# Neural-network predictions (not calculations)

ML-r2SCAN with HSE06 band edges run on Mg₂Ga₂TeS₃ (space group C2, No. 5), Te vacancy (V_Te) (remark: further charges may be stable) finished: transition level above valence band (0/-1) = 2.16 eV
an ML model of a dielectric-dependent hybrid + SOC run on PbZrO₃/Pb₀.₅Ba₀.₅SnO₃, coherently strained to (001)-oriented BiScO₃ (remark: this method failed a lab check) finished: hole barrier from the first layer into the second = 0.88 eV
ML-r2SCAN+rVV10 run on (100) KRbTe surface (space group Pnma, No. 62) finished: surface energy = 0.32 J/m2
ML-HSE06 run on Ga₄Tl₆O₁₅ (space group R3, No. 146), Tl vacancy (V_Tl) (remark: further charges may be stable) finished: transition level above valence band (0/-1) = 1.18 eV
ML-r2SCAN+rVV10 run on bilayer PtTeSe (remark: this method failed a lab check) finished: work of separation = 0.387 J/m²
ML-r2SCAN+rVV10 with HSE06 band edges run on TiN(001)/HfO₂(001) (baddeleyite structure) interface finished: electron barrier = 1.23 eV
ML-r2SCAN run on MgNiInTaO₆ (space group R3, No. 146) finished: electron effective mass = 1.22 m_e
ML-r2SCAN run on LaAgSe₂ (space group P2₁/c, No. 14) finished: bulk modulus = 58 GPa
ML-HSE06 run on Mg₁₀ReB₄HN₆ (space group R-3m, No. 166) finished: predicted band gap = 0.07 eV
ML-r2SCAN run on amorphous HfO₂–crystalline Nb₃W interface (remark: a learned potential made the glass; this method failed a lab check) finished: effective work function = 3.80 eV
ML-GW (G₀W₀@r2SCAN) run on CaCdF4 (space group I4/mcm) finished: predicted band gap = 8.42 eV
ML-r2SCAN run on (211) Ti₃Si₅ surface (space group I4/m, No. 87) finished: work function = 4.29 eV
ML-r2SCANh run on SrCr2GaCu2S6 (space group Cm) (remark: without LO-TO splitting) finished: highest zone-center phonon = 394 cm-1
ML-r2SCAN+U run on Pd₃₁SO₄₈ (space group R3, No. 146) finished: bulk modulus = 202 GPa
ML-r2SCAN run on Li₄PaS₅ (space group I4/m, No. 87) finished: predicted band gap = 0.00 eV
ML-HSE06 run on KBa₃AsO₆ (space group R-3c, No. 167) finished: electronic permittivity = 3.50
ML-r2SCAN run on Ba₆YAg₂SbAu₃ (space group Cmme, No. 67) finished: shear modulus = 13.2 GPa
ML-r2SCAN+rVV10 run on Ba(110)/Ga-terminated Ti₂GaC(0001) (211 MAX type) interface (remark: this method failed a lab check) finished: work of separation = 1.78 J/m²
ML-r2SCAN run on YCaPb (space group Pnma, No. 62) (remark: without LO-TO splitting) finished: highest zone-center phonon = 193 cm-1
ML-r2SCAN run on Na₂Sr₂Rh₁₅ (space group R-3m, No. 166) finished: bulk modulus = 146 GPa
ML-r2SCAN run on Sb in contact with GaSb(110) finished: interface energy = 0.53 J/m²
ML-r2SCAN run on amorphous ZrO₂–Tl₃Fe interface (remark: a learned potential made the glass; this method failed a lab check) finished: effective work function = 3.96 eV
ML-PBEsol run on La₂GaAs (space group Cmcm, No. 63) finished: resistivity at 300 K = 98 μΩ cm
ML-r2SCAN run on PbZrSi₂Se₆ (space group P312, No. 149) finished: bulk modulus = 20.9 GPa